Machine-learning estimates, not calculations

{"formula": "YbSi2 (11-20) [P6/mmm] on top of NbGe2 (10-11) [P6_222]", "xc": "estimated r²SCAN+rVV10", "work per unit area to separate the interface into two free surfaces [J/m^2]": 2.13}
{"formula": "TaP (103) [I4_1md] on top of CoSi2 (110) [Fm-3m]", "xc": "estimated r²SCAN+rVV10", "work per unit area to separate the interface into two free surfaces [J/m^2]": 2.6}
{"formula": "AlP (110) [F-43m] on top of Bi2Te2Se (0001) [R-3m]", "xc": "estimated r²SCAN+rVV10", "work per unit area to separate the interface into two free surfaces [J/m^2]": 0.29}
{"formula": "Co (111) [Fm-3m] on top of Ca2AsI (0001) [R-3m]", "xc": "estimated r²SCAN+rVV10", "remark": "this method failed a lab check: work of separation", "work per unit area to separate the interface into two free surfaces [J/m^2]": 0.47}
{"formula": "Al (111) [Fm-3m] on top of BaZnO2 (0001) [P3_121]", "xc": "estimated r²SCAN+rVV10", "remark": "this method failed a lab check: work of separation", "work per unit area to separate the interface into two free surfaces [J/m^2]": 1.26}
{"formula": "Ag(001) on Ga-ended Ti2GaC(0001) (211 MAX structure)", "xc": "estimated r²SCAN+rVV10", "remark": "this method has passed no lab check, and failed one on pairs that react", "reversible work per unit area to separate the interface into two free surfaces [J/m^2]": 2.14}
{"formula": "YOF (01-12) [R-3m] on top of La2O3 (0001) [P-3m1]", "xc": "estimated r²SCAN+rVV10", "work per unit area to separate the interface into two free surfaces [J/m^2]": 1.96}
{"formula": "PaAs2 (001) [P4/nmm] on top of Al (111) [Fm-3m]", "xc": "estimated r²SCAN+rVV10", "work per unit area to separate the interface into two free surfaces [J/m^2]": 1.29}
{"formula": "Nb4N5 (100) [I4/m] on top of Ti2GaN (0001) [P6_3/mmc]", "xc": "estimated r²SCAN+rVV10", "work per unit area to separate the interface into two free surfaces [J/m^2]": 4.73}
{"formula": "ScSe (100) [Fm-3m] on top of NaYS2 (10-14) [R-3m]", "xc": "estimated r²SCAN+rVV10", "remark": "this method failed a lab check: work of separation", "work per unit area to separate the interface into two free surfaces [J/m^2]": 1.19}
{"formula": "P42/n Zr3Si(100) on Cmcm InI(010)", "xc": "estimated r²SCAN+rVV10", "remark": "this method failed a lab check: work of separation", "work per unit area to separate the interface into two free surfaces [J/m^2]": 1.6}
{"formula": "W2C (010) [Pbcn] on top of Nb5Ge3 (110) [I4/mcm]", "xc": "estimated r²SCAN+rVV10", "work per unit area to separate the interface into two free surfaces [J/m^2]": 5.11}